Estimates, from a fitted model

# ML-estimated thermal conductivity [W m⁻¹ K⁻¹]
BaGa2SiSe6: 0.65
Li3Sn8S2I15: 0.363
MgGeSe3: 1.84
MnCu2Te: 12.9
Ag8SiSe6: 0.247
Cl4Pd: 3.26
SrH4SeO6: 1.07
V5Se8: 2.33
BaH4SeO6: 1.12
Cu12Bi4S13: 0.54
PrGaBi: 7.6
K2NbBrO6: 1.25
As0.36P0.64: 13.6
Zn0.49Mg0.51Se: 4.97
LiBiSeO: 1.07
CuBiTe2: 1.03